Compound; Theory; Shortest distance across the interface [Å]
MgTe(10-10)/tetragonal HfO₂(100) interface; ML-r²SCAN+rVV10; 1.95
Pd₃S(001)/ZnTe(110) interface; ML-r²SCAN+rVV10; 2.48
SrCO₃(100)/In(101) interface; ML-r²SCAN+rVV10; 2.51
PrPt₂(111)/GaAsO₄(0001) interface; ML-r²SCAN+rVV10; 2.28
Nb₃S₄(11-20)/Hf₅Te₄(110) interface; ML-r²SCAN+rVV10; 2.57
Sn(110)/Ag₂ZnSnS₄(110) interface; ML-r²SCAN+rVV10; 2.56
WSe₂(0001)/RbHoSe₂(0001) interface, fit 2; ML-r²SCAN+rVV10; 3.55
I4/mmm Ba2ZrO4(001) on P-43m Cu3TaS4(110); ML-r²SCAN+rVV10; 1.81
KBr(100)/LaOF(001) interface; ML-r²SCAN+rVV10; 2.58
NbSe₂(0001)/Mo₂GaC(0001) interface, fit 2; ML-r²SCAN+rVV10; 2.50
BaTe(100)/VNi₃(001) interface; ML-r²SCAN+rVV10; 2.63
TiSi₂(010) (Cmcm)/Au(110) interface, fit 2; ML-r²SCAN+rVV10; 2.49
RbGeI₃(110)/CuAl(001) interface; ML-r²SCAN+rVV10; 2.43
MoSi₂(001)/hexagonal CdS(10-10) interface; ML-r²SCAN+rVV10; 2.23
Mg₂Sn(110)/hexagonal MoS₂(0001) interface; ML-r²SCAN+rVV10; 2.67
WTe₂(001)/LaYO₃(110) interface; ML-r²SCAN+rVV10; 3.26
Ag₂SO₄(011)/Cu₂SnS₃(010) interface; ML-r²SCAN+rVV10; 2.12
Ta₅B₆(010)/YSi(111) interface; ML-r²SCAN+rVV10; 2.14
I4/mcm Pt3Ge(101) on P63/mmc Ti2AlN(0001), fit 2; ML-r²SCAN+rVV10; 2.49
NdOCl(001)/GeAsSe(001) interface; ML-r²SCAN+rVV10; 3.39
ZnSe(110)/FePt(101) interface; ML-r²SCAN+rVV10; 2.43
Ta₃B₂(100)/Mg₃NF₃(100) interface; ML-r²SCAN+rVV10; 2.13
TaRu(101)/NbC(100) interface; ML-r²SCAN+rVV10; 2.09
Pm-3m HfIr3(110) on P6/mmm NbAu2(11-20); ML-r²SCAN+rVV10; 2.55
V(100)/Sr₃Ti₂O₇(001) interface; ML-r²SCAN+rVV10; 1.90
P63/mmc InGaO3(10-12) on P63/mmc GaS(0001); ML-r²SCAN+rVV10; 2.91
TaC(100)/MoSe₂(0001) interface, fit 2; ML-r²SCAN+rVV10; 2.96
Ge₄As₂Te₇(0001)/RuAl(110) interface; ML-r²SCAN+rVV10; 2.54
Cu₂HgSiTe₄(110)/AlSb(111)B interface; ML-r²SCAN+rVV10; 2.43
Fm-3m SrO(100) on Pnma Ba3GeO(010); ML-r²SCAN+rVV10; 2.48
ε-GaSe(0001)/Au(111) interface; ML-r²SCAN+rVV10; 2.98
ScSb(100)/MoSi₂(001) interface; ML-r²SCAN+rVV10; 2.63